Machine-learning estimates for known or invented materials

Within ML-r²SCAN+rVV10, Sc6Sb5S (C2/m, no. 12) is found to have a single-crystal elastic constant C11 of 131 GPa. Within ML-r2SCAN meta-GGA, La3PdCr2 (P4/mmm, no. 123) is found to have a single-crystal elastic constant C11 of 81 GPa. Within ML-r²SCAN+rVV10, InCu2La3S6 (C2/m) is found to have a single-crystal elastic constant C11 of 101 GPa. Within ML-r2SCAN meta-GGA, Ca5Cu2Ag (I4/mcm, no. 140) is found to have a single-crystal elastic constant C11 of 51 GPa. Y3Ir4Be4N3 (I4/mmm, no. 139) was studied in ML-r2SCAN meta-GGA, where its single-crystal elastic constant C11 equals 308 GPa. RaCrO4 (I41md, no. 109) was studied in ML-r2SCAN meta-GGA, where its single-crystal elastic constant C11 equals 88 GPa. RhBi2 (Pa-3, no. 205) was studied in ML-r2SCAN meta-GGA, where its single-crystal elastic constant C11 equals 151 GPa. Sr15Sb8O4 (P1, no. 1) was studied in ML-r2SCAN meta-GGA, where its single-crystal elastic constant C11 equals 76 GPa. Within ML-r2SCAN meta-GGA, LaCuAlGe2 (I-4m2) is found to have a single-crystal elastic constant C11 of 134 GPa. LiMn2InSe4 (I-42m, no. 121) was studied in ML-r²SCAN+rVV10 and HSE06, where its single-crystal elastic constant C11 equals 57 GPa. Y2Cu3ZnAl4 (P-4m2, no. 115) was studied in ML-r2SCAN meta-GGA, where its single-crystal elastic constant C11 equals 163 GPa. BaLa2VN4 (Cmcm, no. 63) was studied in ML-r2SCAN meta-GGA, where its single-crystal elastic constant C11 equals 183 GPa. LaMnAlGe2 (I-4m2, no. 119) was studied in ML-r2SCAN meta-GGA, where its single-crystal elastic constant C11 equals 150 GPa. K2RuSn4 (I4/mcm) was studied in ML-r2SCAN meta-GGA, where its single-crystal elastic constant C11 equals 38 GPa. Within ML-r2SCAN meta-GGA, Sc6CP2S3 (C2/m, no. 12) is found to have a single-crystal elastic constant C11 of 216 GPa. Within ML-r2SCAN meta-GGA, Ni3Ir2 (I4/mmm, no. 139) is found to have a single-crystal elastic constant C11 of 468 GPa.